Estimates for ideal, clean interfaces

| formula | theory | remark | work of separation [J/m²] |
|---|---|---|---|
| cubic V₃Si(110) deposited on cubic Na₂S(110) | ML-r2SCAN+rVV10 | this method failed a lab check: work of separation | 1.5 |
| Cr(110) on Si3N4(10−10) (α-silicon nitride structure) | ML-r2SCAN+rVV10 | this method failed its lab check | 2.7 |
| Ag(111)/B-terminated ScB₂(112̄1) | ML-r2SCAN+rVV10 | this method has passed no lab check, and failed one on pairs that react | 2.3 |
| cubic ThN(111) deposited on orthorhombic Pd₃S(111) | ML-r2SCAN+rVV10 | - | 4.4 |
| A15 Nb₃Au(111) deposited on hexagonal Li₃P(101̄0) | ML-r2SCAN+rVV10 | this method failed a lab check: work of separation | 2.1 |
| Al(111)/MgTiO₃(101̄4) | ML-r2SCAN+rVV10 | this method failed a lab check: a work of adhesion's change between two substrates | 0.9 |
| C2/m Sc2Si2O7(010) on I-42m Zr3GeO8(101) | ML-r2SCAN+rVV10 | - | 1.9 |
| C2 Ni5Ge3(110) on Pnma BiCuS2(001) | ML-r2SCAN+rVV10 | this method failed a lab check: work of separation | 1.4 |
| cubic HfC(100) deposited on monoclinic Pt₅Se₄(001) | ML-r2SCAN+rVV10 | - | 1.4 |
| tetragonal Nb₃Si(100) deposited on tetragonal CoPt(001) | ML-r2SCAN+rVV10 | - | 4.7 |
| cubic YPt₃(110) deposited on rhombohedral Pd₂₀Te₇(011̄2) | ML-r2SCAN+rVV10 | - | 3.2 |
| C15 NdMg₂(111) deposited on orthorhombic YGe₃(001) | ML-r2SCAN+rVV10 | - | 2.2 |
| Fdd2 Au2O3(100) on R-3m KLaO2(0001) | ML-r2SCAN+rVV10 | - | 1.5 |
| Fm-3m NdSe(100) on P63/mmc BN(0001) | ML-r2SCAN+rVV10 | this method failed a lab check: work of separation | 0.4 |
| I41md NbP(001) on Pnma Ba3GeO(010) | ML-r2SCAN+rVV10 | this method failed a lab check: work of separation | 1.3 |
| orthorhombic NiGe(101) deposited on rhombohedral RbTmO₂(101̄4) | ML-r2SCAN+rVV10 | this method failed a lab check: work of separation | 1.5 |
| hexagonal Nb₅N₆(0001) deposited on bcc Mo(110) | ML-r2SCAN+rVV10 | - | 2.4 |
| cubic SrF₂(110) deposited on cuprite Cu₂O(110) | ML-r2SCAN+rVV10 | - | 1 |
| orthorhombic NiGe(101) deposited on α-MoGe₂(001) | ML-r2SCAN+rVV10 | - | 3.1 |
| tetragonal NbAs(103) deposited on tetragonal CoPt(100) | ML-r2SCAN+rVV10 | - | 3 |
| bcc K(111) deposited on trigonal Co₂AlSi₂(0001) | ML-r2SCAN+rVV10 | - | 1.3 |
| L10 MnPt(001) deposited on fcc Rh(100) | ML-r2SCAN+rVV10 | - | 5 |
| Fm-3m ScB12(111) on Cmcm CaAg(010) | ML-r2SCAN+rVV10 | - | 3 |
| Al(001) on Zr-ended ZrB2(0001) (aluminium diboride structure) | ML-r2SCAN+rVV10 | this method has passed no lab check, and failed one on pairs that react | 3.9 |